Machine-learning estimates, not calculations

When CaMg2Bi2(0001) with a Ni3Se2(10-11) overlayer is calculated with ML-estimated r²SCAN+rVV10 (remark: this method failed a lab check: work of separation), the W_sep is 0.83 J/m2.

When Sr2NI(0001) with a ZrS3(001) overlayer is calculated with ML-estimated r²SCAN+rVV10, the W_sep is 0.15 J/m2.

When Si2N2O(110) with a Nb3B4(001) overlayer is calculated with ML-estimated r²SCAN+rVV10 (remark: this method failed a lab check: work of separation), the W_sep is 2.7 J/m2.

We ran ML-estimated r²SCAN+rVV10 on Co2MnSi(110) with an Au(100) overlayer and found that its W_sep is 2.98 J/m2.

When AlGaN2(100) [wurtzite (11-20)] with a Cu2ZnGeS4(001) overlayer is calculated with ML-estimated r²SCAN+rVV10, the W_sep is 1.48 J/m2.

When Sr2GeSe4(100) with a WN(0001) overlayer is calculated with ML-estimated r²SCAN+rVV10 (remark: this method failed a lab check: work of separation), the W_sep is 1.31 J/m2.

When VP(10-10) with a Rh(111) overlayer is calculated with ML-estimated r²SCAN+rVV10, the W_sep is 3.98 J/m2.

We ran ML-estimated r²SCAN+rVV10 on PbTe(110) with a FeNi(001) overlayer (remark: this method failed a lab check: work of separation) and found that its W_sep is 1.36 J/m2.

We ran ML-estimated r²SCAN+rVV10 on Bi4Se3(0001) with a Mg(0001) overlayer and found that its W_sep is 0.56 J/m2.

When Ba2BiSbO6(0001) with an InS(101) overlayer is calculated with ML-estimated r²SCAN+rVV10, the W_sep is 0.89 J/m2.

When BaWO4(101) with a Re(0001) overlayer is calculated with ML-estimated r²SCAN+rVV10 (remark: this method failed a lab check: a work of adhesion's change between two substrates), the W_sep is 0.6 J/m2.

When P63/mmc Ta2AlC(0001) on Fd-3m YPt2(110) is calculated with ML-estimated r²SCAN+rVV10, the W_sep is 4.54 J/m2.